Surrogate-model predictions

Compound  Space group  System  Method  Remark  Result
4H-SiC  -  Al incorporated on the Si sublattice paired with an interstitial Cr atom  ML-predicted HSE06 hybrid DFT  -  complex binding energy (energy released on pairing) for (Al_Si-Cr_i)[0] formed from Al_Si[-1] + Cr_i[+1] 0.85 eV
GaN  -  S incorporated on the N sublattice paired with an interstitial vanadium atom  ML-predicted HSE06 hybrid DFT  shallow levels aren't counted  ε(+2/+1) − Ev 2.29 eV
theta-Al2O3  -  C incorporated on the O sublattice paired with Cl incorporated on the O sublattice  ML-HSE06 hybrid DFT  -  complex binding energy (energy released on pairing) for (C_O-Cl_O)[+5] formed from C_O[+4] + Cl_O[+1] -1.43 eV
α-quartz SiO2  P3221  vacancy of O next to interstitial Cr  surrogate HSE06 hybrid DFT  -  complex binding energy (energy released on pairing) for (Vac_O-Cr_i)[+1] formed from Vac_O[0] + Cr_i[+1] 0.93 eV